Predictions of a model fitted to DFT for known or invented materials (not calculations).

ML-HSE06 run on Ca₁₆MnPt₇O₃₂ (P1) finished: estimated band gap = 3.0 eV
ML-GW (G0W0 from r2SCAN) run on Fe₃Co₃Sb₄O₆F₁₅ (I4̄3m) finished: estimated band gap = 3.2 eV
ML-HSE06 run on KAcMgCl6 (P-31c) finished: estimated band gap = 6.8 eV
ML-HSE06 run on Nd8MoW3O24 (P213) (remark: 4f levels left out) finished: estimated band gap = 4.4 eV
ML-HSE06 run on BaCa₂V₁₈O₄₈ (P1̄) finished: estimated band gap = 3.1 eV
ML-HSE06 run on Rh₂TeF₆ (P321) finished: estimated band gap = 2.2 eV
ML-HSE06 run on Cs4(SO4)Te (Pmc21) finished: estimated band gap = 3.2 eV
ML-HSE06 run on Ca3La7Mg3PdAu3 (Pmm2) finished: estimated band gap = 0.0 eV